Estimates, from a fitted model

For each compound: ML-estimated band gap energy [eV]; ML-estimated high-frequency dielectric constant
RbMg2S3: 3.9 3.7
MgNiV₂O₇: 2.1 4.1
Rb₀.₈Cs₀.₂Zn₂BBr₂O₃: 5.9 2.5
BaLa₂NiSe₅: 1.0 7.8
LaBiNTeO: 0.63 12
Rb2La2Ag2S5: 2.9 5.0
Ga₃AgTe₅: 1.2 9
TlI3: 1.5 7.3
La₂Ga₀.₃₃SbS₄.₉Se₀.₁: 1.8 7.4
Zn₁.₉₇Sr₀.₀₃BO₄H: 3.9 2.7
VSeF: 1.4 6.1
Al₄SnS₇: 3.4 5.2
SrY0.91In1.09O4: 4.4 3.9
NaCuI₃: 1.9 4.6
ZrBaS₁.₆₂Se₁.₃₈: 1.5 8
Cs₀.₂YbEu₀.₈CuSe₃: 1.4 8